# Predictions of a model fitted to DFT for possibly hypothetical materials

[ML-r²SCAN] rhombohedral ZnSiO3 (zinc metasilicate) (space group No. 148), neutral missing silicon atom (VSi), Si-rich chemical potentials: formation energy = 13.9 eV
[ML-r²SCAN] Zr5Ga13Ge2 (space group C2/m): predicted band gap = 0.0 eV
[ML-r2SCAN with HSE06 band edges] orthorhombic ZnGeN2 (zinc germanium dinitride) (space group No. 33), missing zinc atom (VZn), optimal growth conditions for forming the defect (remark: further charges may be stable): formation energy with Fermi level in mid gap = 5.0 eV
[ML-r2SCAN+rVV10] Sn12H10Cl2N2O6 (space group P1): mean electron effective mass = 0.9 m_e
[ML-r²SCAN] YCuPb (space group P63mc): plasma frequency = 1.8 eV
[ML-HSE06 with spin–orbit coupling] interface of GaP with In0.4375Ga0.5625As0.75Sb0.25 on a (001) InP substrate (remark: this method failed a lab check): hole barrier from the first layer into the second = -0.4 eV
[ML-r2SCAN+rVV10 with HSE06 band edges] cubic Mg2Ge(110) on cubic Si(110): valence offset (film less substrate) = 0.3 eV
[ML-r2SCAN with HSE06's shift] amorphous Zr22As7Se36S35 (at.%) (remark: a learned potential made the glass; this method failed a lab check): predicted Tauc gap = 1.8 eV
[ML-r2SCAN+rVV10] monolayer GeSe on Bi(0001): unrelaxed work of separation = 0.4 J/m²
[ML-r²SCAN] CaYGa2SiPd10 (space group P-3m1), neutral Ca vacancy, Ca-rich: formation energy = 3.5 eV
[ML-r2SCAN+rVV10] TlCdAsSe3 (space group Pmn21), (212) surface: surface energy = 0.4 J/m2
[ML-r2SCAN+rVV10] amorphous Ge59Si31Ca10 oxide (remark: a learned potential made the glass): Young's modulus = 55 GPa
[ML-r2SCAN+rVV10 with HSE06 band edges] cubic Ga1 In7 P8 (space group No. 216), zirconium in an interstitial position (Zr_i), optimal growth conditions for forming the defect (remark: further charges may be stable): formation energy with Fermi level in mid gap = 2.9 eV
[ML-r2SCAN+rVV10] amorphous In2O3–HfO2–Ga2O3 (42.7 mol% In2O3, 38.7 mol% HfO2, 18.5 mol% Ga2O3) (remark: a learned potential made the glass): formation energy = -2.3 eV/atom
[ML-r²SCAN] HfZr2Au (space group P4mm): formation energy = -0.3 eV/atom
[ML-r2SCAN+rVV10 with HSE06 band edges] cubic V3Sb(110)/TmAlP2(110) (Pmc2_1) [wurtzite (10-10)] (remark: this method failed a lab check; 4f levels left out): electron barrier = 0.3 eV